ML-r2SCAN+rVV10 with HSE06 band edges gives the yttrium sesquicarbide (110)/palladium sulfide (110) interface (remark: this method failed a lab check) an electron Schottky barrier of -0.20 eV.